ML-r²SCAN predicts that the (121) surface of orthorhombic Y₃Ni₄Ge₄ (Immm) has a r²SCAN ΔE_ads(H) of -0.69 eV.
ML-r2SCAN with HSE06's shift gives amorphous S-As-Ga (27 at.% As and 10 at.% Ga, balance S) (remark: a learned potential made the glass; this method failed a lab check) a predicted Tauc gap of 2.01 eV.
ML-r²SCAN gives the (110) surface of tetragonal NiBe₃Cd₄Sn₈P₁₆ (I-4) an E_vac − E_VBM of 5.31 eV.
ML-r²SCAN predicts that monoclinic Ra₄As₂Se (Cc) has a heat of formation of -1.50 eV per atom.
ML-r2SCAN+rVV10 with HSE06 band edges predicts that a Hf dopant on a Ca site in orthorhombic Ca₂SiSe₄ (Pnma) (in the growth limit that most favours this defect) (remark: further charges may be stable) has a ΔHf (EF = E_VBM + Eg/2) of 1.38 eV.
ML-r2SCAN+U gives LiFeTiO4 (P4/nmm) a predicted band gap of 2.33 eV.
ML-r²SCAN gives monoclinic NaAuO₂ (sodium aurate) (C2/m) a predicted band gap of 1.59 eV.
ML-r2SCAN+rVV10 gives trigonal Li₃Mg₂SnP₃ (P-3m1) a bulk elastic modulus of 54 GPa.
ML-r²SCAN predicts that CdSnP2O7 (P-1) has an average electron effective mass of 1.33 m_0.
ML-r2SCAN+rVV10 gives the Cu₃Au (111)–single-layer ZrNCl interface an unrelaxed separation energy per unit area of 0.35 J/m2.
ML-r²SCAN gives monoclinic Ca₂Ir₂Si₃Ga (Cm) an unscreened plasma frequency of 4.31 eV.
ML-r²SCAN predicts that amorphous silicon yttrium aluminum oxide (Si₀.₄Y₀.₃Al₀.₃O₁.₇) (remark: a learned potential made the glass) has a formation energy of -3.26 eV per atom.
ML-HSE gives an As vacancy in trigonal MoAuAsS (P3m1) (remark: further charges may be stable) a (0/-) thermodynamic transition level above the valence band edge of 0.50 eV.
ML-r²SCAN predicts that AgAl on amorphous SiO2 (remark: a learned potential made the glass; this method failed a lab check) has an effective workfunction Φ_eff of 3.98 eV.
ML-r2SCAN+rVV10 predicts that Ti7Te (Cmme) has a predicted band gap of 0.00 eV.
ML-r2SCAN with HSE06 band edges gives a Hf-on-Ti antisite defect in triclinic Gd₂Hf₃TiO₁₁ (P-1) (in the growth limit that most favours this defect) (remark: further charges may be stable) a ΔHf (EF = E_VBM + Eg/2) of -0.21 eV.